Estimates, from a fitted model

For each compound: ML-estimated enthalpy of formation from the elements [eV per atom]; ML-estimated volume per atom [Å³]
CuAg3Se2 is -0.17 19.47
CrAl2 is -0.16 14.32
K2TiO3 is -2.69 16.61
CaHF is -2.46 13.22
KYH4 is -0.50 14.88
S2GeH4O10 is -1.42 10.38
Rb4Sn2Bi3I9Cl12 is -1.12 36.8
La0.48Y0.48FeO3 is -2.83 11.77
Na0.35Tb0.9Nd0.1O2 is -3.30 13.70
KZr3Cr6IO27 is -2.08 16.09
Tl2S3 is -0.24 25.8
FH4V(SO4)2 is -1.51 10.56
Zn8Co2Se13 is -0.63 22.4
Ga2Ag3IO8 is -0.99 13.01
KO4Pt is -0.76 15.68
K3WN3 is -0.54 20.1
Ti2MnGa4 (I4/mmm) is -0.43 15.29
TbGdO3 is -3.82 14.40
Ca5Sn3 is -0.71 31.2
In2WO6 is -2.04 12.09
MgH14SeO11 is -1.18 9.20
Ba2Co3H3I6Br is -0.91 27.9
Pr3PH3Br11 is -1.56 27.3
MgO2 is -2.08 9.47